Calculated results with some random noise added

- wurtzite BeO (P63mc), B atom occupying a Be lattice site: approximate hybrid DFT (HSE06) (remark: B_Be(-4) can rearrange into a lower defect; B_Be(-4) may not be converged) transition level above valence band (-3/-4) 8.3 eV
- m-ZrO2, La atom occupying a Zr lattice site: approximate hybrid DFT (HSE06) transition level above valence band (0/-1) 0.65 eV
- quartz-type GeO2, complex formed by a F atom occupying an O lattice site and H in an interstitial position: approximate hybrid DFT (HSE06) binding energy (positive if they attract) (F_O(+1) + H_i(+1) → F_O–H_i(+2)) 0.32 eV
- zinc blende GaAs, complex formed by a Si atom occupying a Ga lattice site and a vacant Ga site: approximate hybrid DFT (HSE06) (remark: v_Ga can rearrange into a lower defect) binding energy (positive if they attract) (Si_Ga(+1) + v_Ga(-1) → Si_Ga–v_Ga(0)) -0.33 eV
- quartz (SiO2) (P3221), complex formed by a Sn atom occupying a Si lattice site and Li in an interstitial position: approximate hybrid DFT (HSE06) (remark: the host may rearrange around Sn_Si–Li_i(-1)) transition level above valence band (0/-1) 4.58 eV
- β-Si3N4, complex formed by a Mg atom occupying a Si lattice site and a P atom occupying a Si lattice site: approximate hybrid DFT (HSE06) binding energy (positive if they attract) (Mg_Si(-2) + P_Si(-1) → Mg_Si–P_Si(-3)) -0.36 eV
- β-Ga2O3, complex formed by a Cl atom occupying an O lattice site and a Cl atom occupying an O lattice site: approximate hybrid DFT (HSE06) binding energy (positive if they attract) (Fermi level at the host's own trapped hole's level) -0.06 eV
- ZnTe (F-43m), Al atom occupying a Zn lattice site: approximate hybrid DFT (HSE06) (remark: at or just beyond a band edge in HSE06) transition level above valence band (+1/-1) 2.36 eV
- 4H-SiC, complex formed by a P atom occupying a Si lattice site and N in an interstitial position: approximate hybrid DFT (HSE06) (remark: N_i can rearrange into a lower defect) binding energy (positive if they attract) (Fermi level at the conduction band's bottom) 1.09 eV
- diamond cubic Si (Fd-3m), Al on Si's site next to interstitial O: approximate hybrid DFT (HSE06) transition level above valence band (+1/-1) 0.23 eV
- rock salt MgO, complex formed by a B atom occupying a Mg lattice site and a Sc atom occupying a Mg lattice site: approximate hybrid DFT (HSE06) binding energy (positive if they attract) (B_Mg(+1) + Sc_Mg(+1) → B_Mg–Sc_Mg(+2)) 0.69 eV
- h-BN, complex formed by a C atom occupying a B lattice site and a C atom occupying a N lattice site: approximate hybrid DFT (HSE06) binding energy (positive if they attract) (Fermi level at the valence band's top) 0.95 eV
- 2H-MoS2, complex formed by a Cl atom occupying a S lattice site and a Ti atom occupying a Mo lattice site: approximate hybrid DFT (HSE06) binding energy (positive if they attract) (Fermi level at the valence band's top) 0.84 eV
- monoclinic HfO2 (P21/c), Lu on Hf's site next to N on O's site: approximate hybrid DFT (HSE06) (remark: the host may rearrange around Lu_Hf–N_O(+1)) binding energy (positive if they attract) (Lu_Hf(-1) + N_O(+2) → Lu_Hf–N_O(+1)) 0.53 eV
- wurtzite AlN (P63mc), complex formed by a Zr atom occupying an Al lattice site and a vacant Al site: approximate hybrid DFT (HSE06) (remark: v_Al can rearrange into a lower defect) binding energy (positive if they attract) (Fermi level at the valence band's top) -0.7 eV
- HfZrO4 (Pc), F on O's site next to N on O's site, an ordered alloy: approximate hybrid DFT (HSE06) transition level above valence band (0/-1) 5.82 eV